Properties predicted by machine learning (not first-principles results).

a-ZrO0.918N0.721; ML-r²SCAN+rVV10 (remark: a learned potential made the glass); mass density (ρ) 5.59 g/cc
TiPo2 (space group P-3m1), neutral Ti vacancy, Ti-rich; ML-r²SCAN+rVV10; E_form 3.24 eV